Surrogate-model predictions

Q: What does ML-predicted HSE06 give for a complex of Mg replacing a Hf atom and an extra, interstitial O atom in HfO2 [Pca21] (remark: shallow levels aren't counted)?
A: The 0/-2 thermodynamic level (from VBM) is 1.66 eV.